Machine-learning estimates (not simulated directly)

(110) RhAuGe2 surface (Pmn21, #31); an ML model of the study of adsorption in HSE06+D4 (starting from r²SCAN's structures); E_ads of CO (HSE06+D4) -1.22 eV